Estimates, from a fitted model

For each compound: ML-estimated bandgap [eV]; ML-estimated thermal conductivity λ [W/(cm K)]; ML-estimated heat of formation [eV atom⁻¹]
Si0.19Ge0.81 | 0.93 0.23 -0.04
Co(BaO3)2 | 1.22 0.019 -1.78
SrNi(IO3)4 | 3.33 0.013 -0.83
EuCu3Zn4Br11.95Cl0.05 | 3.16 0.0067 -1.16
BaLi2Se2 | 3.31 0.021 -1.80
BiFeRbKS4 | 1.23 0.010 -0.89
CsNiS2O6 | 4.17 0.022 -1.62
V0.99Nb0.01P2Te8 | 0.45 0.009 -0.08
Cd4As0.6Bi1.4I3 | 1.52 0.0040 -0.39
BrCl [Cmc21] | 2.57 0.013 -0.11
PtNa2S3 | 1.49 0.019 -0.85
AgTi2.7Sn0.3S6 | 0.52 0.009 -1.19
Ni2Al3Na3Cs6Cl22 | 3.88 0.0070 -1.98
MnPb2N0.7O3.3 | 1.90 0.013 -1.15
Cs0.75Rb0.25Ag5Te3 [P4_2/mnm] | 0.66 0.0017 -0.35
Na0.82GaCu0.18O2 | 2.98 0.041 -2.06
Cu(HS)2 | 2.29 0.035 -0.22
F2 | 6.13 0.023 -0.22
Fe4YYb3O12 | 2.06 0.037 -2.77
BaRb2O2 | 3.29 0.013 -1.87
CrGaTb4S9 | 1.61 0.010 -1.84
K0.2Rb0.8In3Se5 | 2.04 0.0079 -0.84
OsErLa6I12 | 0.65 0.0051 -1.52
CoHCl2 | 3.42 0.025 -0.77
AuPr3O6 | 2.35 0.023 -2.87
NiLa4S10Sb2 [Pbcm] | 1.29 0.009 -1.59
CsHgSe3Tm | 2.46 0.0056 -1.38
LiZn2FeSi2O8 | 3.10 0.031 -2.45
Rh3Ag16Cs6Se20 | 0.71 0.0021 -0.45
BaCd0.04Mn1.96O3 | 3.17 0.024 -2.36
Al0.9In0.1As | 2.22 0.18 -0.55
NiGd2O4 [I4/mmm] | 3.29 0.034 -3.01